ML estimates for possibly hypothetical materials (not simulated directly).

Calculations on a-Ge0.82Sc0.12La0.06OxNy (N/(N+O) = 0.34) with ML-r²SCAN (remark: a learned potential made the glass) yield a formation energy of -1.77 eV/atom.
With ML-r²SCAN, we obtain for a-Si0.52Mg0.48OxNy (N/(N+O) = 0.3) (remark: a learned potential made the glass) a formation energy of -2.32 eV/atom.